Machine-learning estimates, not calculations

At the surrogate HSE06 level, a W–B defect pair (W(Hf)–B(Hf)) in ferroelectric orthorhombic hafnia shows a binding energy (positive if they attract) (B_Hf(-1) + W_Hf(+2) → B_Hf–W_Hf(+1)) of 1.06 eV.
At the estimated HSE06 level, a vacancy–Re defect pair (V(C)–Re(Si)) in 4H-silicon carbide (P6_3mc) shows a binding energy (positive if they attract) (between neutral defects) of 3.36 eV.